According to ML-r²SCAN+U, the monoclinic calcium molybdate (110) surface (space group C2/m) has a mean tensile surface stress (τ11 + τ22)/2 of 0.7 N/m.